A fitted model's guesses for materials that may not exist (not calculations).

When CaNbSP in No. 6 is calculated with ML-r2SCAN, the formation energy is -1.47 eV per atom. When Cr3Cu4B4C3 in No. 139 is calculated with ML-r2SCAN, the formation energy is -0.02 eV per atom. When K4MgF6 in No. 167 is calculated with ML-r2SCAN+rVV10, the formation energy is -3.26 eV per atom. We ran ML-r2SCAN on BaZr6AlMo2O20 in No. 65 and found that its formation energy is -3.20 eV per atom.